Estimated by a model fitted to DFT

formula  method  remark  work of separation [J/m²]
Re(0001) on Y2Si2O7(111) (thortveitite structure)  ML-r2SCAN+rVV10  this method failed a lab check: a work of adhesion's change between two substrates  1.01
film of Sr (111) on MoC (10−10) (tungsten carbide structure)  ML-r2SCAN+rVV10  this method has passed no lab check, and failed one on pairs that react  2.47
HfGeTe4 (010)/Li2S (110) stack  ML-r2SCAN+rVV10  -  0.28
RbI (100)/triclinic HfZrO4 (001) [baddeleyite (001)] stack  ML-r2SCAN+rVV10  -  0.56
Ir3Si4 (100)/La2O2Te (101) stack  ML-r2SCAN+rVV10  this method failed a lab check: work of separation  1.03
SrNbO3 (100)/CaF2 (110) stack  ML-r2SCAN+rVV10  this method failed a lab check: work of separation  1.15
Cs2PtCl6 (111)/Sb2TeSe2 (0001) stack  ML-r2SCAN+rVV10  -  0.24
Mo (100)/KNdTe2 (10-11) stack  ML-r2SCAN+rVV10  this method failed a lab check: work of separation  1.22
Na(110) on GaN(11−20) (wurtzite structure)  ML-r2SCAN+rVV10  this method failed its lab check  0.96
Ni3P (110)/Cr2AlC (10-10) stack  ML-r2SCAN+rVV10  -  2.13
Mo2N (001)/CrSb (10-10) stack  ML-r2SCAN+rVV10  -  2.33
Ca2ZnN2 (001)/SrMg2N2 (10-11) stack  ML-r2SCAN+rVV10  -  1.6
CuAl2 (110)/VTc (110) stack  ML-r2SCAN+rVV10  -  3.83
Ir (111)/TaP (101) stack  ML-r2SCAN+rVV10  -  4.64
Hf2Si (211)/YSi (001) stack  ML-r2SCAN+rVV10  -  2.35
Mg2NF (001)/Ge (110) stack  ML-r2SCAN+rVV10  -  0.88